Estimates, from a fitted model

For each compound: ML-estimated band gap [electron volts]; ML-estimated Debye temperature [K]; ML-estimated maximum zone-centre phonon frequency [cm⁻¹]; ML-estimated bulk modulus [GPa]
Na$_{2}$Se$_{8}$Sn$_{3}$Zn 2.01 170 270 22.6
Cs$_{5}$Sb$_{9}$Zn 0.70 140 210 17.5
Ag$_{0.65}$Lu$_{0.1125}$Sc$_{0.3375}$I$_{2}$ (R-3m, #166) 2.44 120 210 16.7
Ca$_{0.6}$Ba$_{2.4}$SiO 0.69 240 360 45.4
CsFe$_{0.02}$Au$_{0.98}$Br$_{3}$ 1.47 110 220 16.6
Cr$_{4}$F$_{2}$O$_{9}$Pb$_{2}$ 1.34 350 760 96
Zn$_{0.54}$Mg$_{0.46}$Ga$_{2}$O$_{4}$ 4.71 560 730 190
YbK$_{0.85}$Tl$_{0.15}$Se$_{4}$ 1.28 180 240 31.3